La3Nb2Al3Au2 in Pmma | ML-r2SCAN meta-GGA | total DOS at the Fermi energy: 0.72 per eV per atom
BaZnIn6 in P4/mmm | ML-r2SCAN meta-GGA | total DOS at the Fermi energy: 0.281 per eV per atom
ZrTlIn2 in F-43m | ML-r2SCAN meta-GGA | total DOS at the Fermi energy: 0.453 per eV per atom
ZnRuSb in P4/nmm | ML-r2SCAN meta-GGA | total DOS at the Fermi energy: 0.495 per eV per atom
Mo6VAl in Pm-3 | ML-r2SCAN meta-GGA | total DOS at the Fermi energy: 0.541 per eV per atom
HfAu2Sn in Fm-3m | ML-r2SCAN meta-GGA | total DOS at the Fermi energy: 0.364 per eV per atom
Sc3Mn3Ir6Rh4 in P4mm | ML-r2SCAN meta-GGA | total DOS at the Fermi energy: 0.74 per eV per atom
Fe3Co2NiSi2 in Fmmm | ML-r2SCAN meta-GGA | total DOS at the Fermi energy: 0.438 per eV per atom